Estimates, from a fitted model

Columns: ML-estimated band gap [eV]; ML-estimated high-frequency dielectric constant; ML-estimated compression modulus [gigapascals]
GaAgSn3Se8, 1.42, 7.9, 33
cadmium tin bromide Cd0.4Sn0.6Br2, 3.30, 4.9, 20
Ca0.6Ba0.4Cu3Ti4O12 (Im-3, no. 204), 1.62, 6.4, 210
CaFe(GeO3)2, 2.63, 3.4, 110
bismuth telluride BiTe2, 0.16, 34, 34
cesium neodymium niobium oxide CsNd2NbO6, 4.18, 4.2, 100
SmAgGeSe4, 1.72, 7.9, 44
bismuth lead strontium sulfide Bi2Pb2.9Sr0.1S6, 0.78, 15, 42
RbCd4In5Se12, 1.70, 6.1, 28
calcium titanium oxide Ca6Ti5O16, 3.38, 5.2, 170
Tl4Mg(SiSe3)2 (C2, no. 5), 1.76, 7.9, 26
CsNb0.99Ta0.01Se2O7, 4.07, 3.7, 28
Cs0.98Rb0.02GaCdTe3, 1.85, 5.9, 17
LiZnSnAgS4, 2.22, 5.2, 49
NdRhS2.9Zr0.1 (Pnma, no. 62), 1.00, 12, 100
Ti0.95H0.05CdO3, 3.72, 5.0, 160